Estimates from a network trained on simulations for possibly hypothetical materials (not calculations)

We ran ML-DFT-HSE06 on S on B's site in Ag2GaBS4 (I-4) (remark: further charges may be stable) and found that its transition level above valence band (+1/0) is 0.51 eV.
When H at an interstitial site in BaMo₄O₈(PO₄)₂ (I4̄2m) is calculated with ML-r²SCAN with HSE06 band edges (remark: further charges may be stable), the transition level above valence band (+1/0) is 1.82 eV.